ML estimates for materials that may not exist (not calculations).

Mo8P5 on AlGaN2(0001) | ML-r2SCAN with HSE06 band edges (remark: this method failed a lab check) | electron barrier: 1.70 eV